Machine-learning estimates, not calculations

Q: What does surrogate HSE give for an As substitutional on Si neighboring a B substitutional on Si (As_Si–B_Si) in sinoite (disilicon dinitride oxide)?
A: The binding energy (positive if they attract) (As_Si(+1) + B_Si(-1) → As_Si–B_Si(0)) is 1.06 eV.